Estimated by a model fitted to DFT

wurtzite AlN in P63mc, nearest-neighbour pair of O at a site normally held by N and the In-on-Al substitution by ML-HSE06 (remark: shallow levels aren't counted) => position of the +1/-1 level above the VBM 4.61 eV